Properties predicted by machine learning for known or invented materials (not calculations)

hexagonal EuSnSb3Pd3 (P-6m2) by ML-DFT (r2SCAN) -> interband contribution to ε2 at 3 eV 11
tetragonal Sr4Pt2Au (I41/amd) by ML-DFT (r2SCAN) -> interband contribution to ε2 at 3 eV 7.4